These calculated values have been blurred a little, so none is exact.

Note on Ca incorporated on the Hf sublattice neighboring Lu incorporated on the Hf sublattice (Ca_Hf–Lu_Hf) in monoclinic HfO₂ (remark: the host may rearrange around Ca_Hf–Lu_Hf(+1); the host may rearrange around Ca_Hf–Lu_Hf(0)): (+/0) donor level above the valence band with approximate PBE0 is 0.6 eV.
In the case of Ge incorporated on the La sublattice (Ge_La) in A-La₂O₃, the (−/3−) transition level above the valence band from approximate r2SCAN meta-GGA is 4.08 eV.
We report the approximate PBE0 (2+/+) double donor level above the valence band for N incorporated on the O sublattice neighboring Ti incorporated on the Hf sublattice (N_O–Ti_Hf) in hafnon (HfSiO₄) as 1.91 eV.
At the approximate r2SCAN meta-GGA level, the (0/−) acceptor level above the valence band for Mg on Sn's site in rutile SnO2 (P42/mnm) is 0.2 eV.
The approximate r2SCAN meta-GGA prediction for the (2−/4−) transition level above the valence band of C incorporated on the O sublattice neighboring C incorporated on the O sublattice (C_O–C_O) in Hf1 O4 Zr1 (#7, ordered alloy structure) (remark: a level of C_O–C_O may be missing) is 3.85 eV.
